Machine-learning estimates, not calculations

Q: What does estimated r²SCAN+rVV10 give for Fm3̄m CaF₂(111) covered by Pm3̄m TiRu(111) (remark: this method failed a lab check: work of separation)?
A: The work of separation per unit area is 0.86 J/m^2.